# A fitted model's guesses

With ML-r²SCAN+rVV10, we obtain for MnSb2Te4 (2L) (remark: this method failed a lab check) a work of separation of 0.314 J m-2. With ML-HSE06+SOC, we obtain for the In0.5Ga0.5As0.9375Sb0.0625/Zn0.1875Cd0.125Mg0.6875Se heterojunction, coherently strained to (001)-oriented Zn0.25Cd0.75Se (remark: this method failed a lab check) a valence-band edge of In0.5Ga0.5As0.9375Sb0.0625 above that of Zn0.1875Cd0.125Mg0.6875Se of 1.52 eV. Calculations on K4Nb4Te9Pd3PtS3 [P21/m, no. 11] with ML-r²SCAN+rVV10 yield a predicted VBM–CBM gap of 0.00 eV. With ML-PBEsol+U, we obtain for KNa2NiO2 [I4/mmm, no. 139] an εs of 10.6. Calculations on PrZrNbWN6 [P1, no. 1] with ML-G0W0 with spin-orbit coupling (remark: 4f levels left out) yield a predicted VBM–CBM gap of 2.13 eV. Calculations on orthorhombic Si2N2O(110) on rhombohedral NiTiO3(10-11) with ML-r²SCAN+rVV10 with HSE06 band edges yield a valence-band edge of Si2N2O above that of NiTiO3 of 0.55 eV. Calculations on Ba15Gd3V3Ga2O30 [Pc, no. 7] (temperature: 300) with ML-r2SCAN yield an average LTC at 300 K excluding isotope scattering, from r2SCAN Boltzmann transport calculations of 0.87 W m⁻¹ K⁻¹. With ML-r2SCAN, we obtain for In and Rh on each other's sites in CeRhIn5 [P4/mmm] (charge: 0) a ΔE for site exchange of a nearby atom pair of 2.38 eV. With ML-r²SCAN+rVV10, we obtain for the (102) face of CaMg3Cu3Ag3Pt2 [P4/nmm, no. 129] an electron work function of 3.84 eV. Calculations on amorphous As58Mg36Ti6 oxide with ML-r2SCAN (remark: a learned potential made the glass) yield a predicted band gap Eg including band-tail states of 3.32 eV. With ML-r²SCAN+rVV10, we obtain for TiCa3O2(OH)4F2 [P2/m] a B0 of 64 GPa. Calculations on P63/mmc MnBi(10-10) on P42/mcm AgTaF6(102) with ML-r²SCAN+rVV10 (remark: this method failed a lab check) yield a work of separation of 0.62 J m-2. With ML-r2SCAN, we obtain for the (021) face of Sb3Cd [Cmmm, no. 65] a surface energy per unit area of 0.32 J m-2. With ML-r²SCAN+rVV10, we obtain for C26H26Cl4P2W [P-1, no. 2] an E_form of -0.11 eV per atom. Calculations on O-site C in HfGe3O8 [Immm, no. 71] with ML-r²SCAN with HSE06 band edges (remark: further charges may be stable) yield an E(0/-) - E_VBM of 2.54 eV. With ML-r2SCAN, we obtain for Bi and As on each other's sites in Ba2BiAsO6 [C2/m] (charge: 0) a ΔE for site exchange of a nearby atom pair of 1.61 eV.